To the reader: each result here is what a machine-learned model estimates the named functional would give, not a calculation or measurement. Some random noise has been added.

The relaxed work of separation (cost per unit area of detaching the film, with the impurity on the more favourable face) for the Cu(001)/V2C(111) (ζ-Fe2N type) junction incorporating F at 2.2 atoms per nm² (remark: this method has passed no lab check, and failed one on pairs that react), according to surrogate r2SCAN+rVV10, is 2.22 J/m².
[surrogate DFT-r2SCAN] The best-site segregation energy (interface minus semiconductor interior) for substitutional Ge at the plane of contact between YB2 (relaxed from COD 1510853) and Si(111) (remark: an idealized interface) is about -0.38 eV.
Estimated binding energy of the complex (positive means attraction) for neutral pair from neutral constituents for an interstitial tantalum atom adjacent to an interstitial titanium atom in 2H-molybdenum disulphide (surrogate DFT-HSE06): 0.8 eV.
If you need the incremental interstitial binding energy for a dopant-vacancy complex of composition B4V in α-germanium after capturing Co at an interstitial site (remark: all defects neutral), surrogate DFT-HSE06 gives 2.49 eV.
Note on S at a site normally held by Si located at the Si(111)/LaOs2 boundary (remark: an idealized interface): best-site segregation energy with surrogate DFT-r2SCAN is -2.8 eV.
In surrogate DFT-r2SCAN, the segregation energy per dopant atom associated with one B atom in place of a host Si atom in the interfacial region of SrSi (relaxed from COD 1538529)/SiGe(110) (remark: an idealized interface) is -0.53 eV.
Note that the surrogate DFT-r2SCAN relaxed work of separation (impurity left on the energetically preferred surface) for an interface holding 8.4 atoms of S per square nanometre between Co(0001) and Ti-terminated Ti5Si3(0001) (Mn5Si3 type) (remark: not checked against measurements) is 2.3 J/m².
The relaxed work of separation (cost per unit area of detaching the film, with the impurity on the more favourable face) for Cu(111) deposited over an amount of S equivalent to 0.16 ML on Al2O3(11-20) (corundum structure) (remark: not checked against measurements), according to surrogate DFT-r2SCAN, is about 0.3 J/m².
For the defect in diamond-cubic Ge (Fd3̄m) made by adding the W_i defect to the Bi2V cluster, we find the surrogate DFT-HSE06 interstitial binding energy (relative to the existing neutral cluster and a distant neutral interstitial, positive if bound) to be 2.0 eV.
If surrogate r2SCAN+rVV10 is used for ZnWO4(010) (wolframite type) covered first with Al at a dose of 2.2e14 cm^-2 and then with Pd(111) (remark: this method failed a lab check: a work of adhesion's change between two substrates), the resulting relaxed interfacial work of separation is 1.29 J/m².
The segregation energy per atom (most stable interface position minus a position inside the semiconductor) that surrogate DFT-r2SCAN assigns to a substitutional Te atom at an interface site in the CuAl/Si(111) stack (remark: an idealized interface) is -1.9 eV.
Property: segregation energy; system: P occupying one Si site at an interface site in the HfSn (relaxed from COD 2310242)/SiGe(110) stack (remark: an idealized interface); surrogate DFT-r2SCAN value: about -2.0 eV.
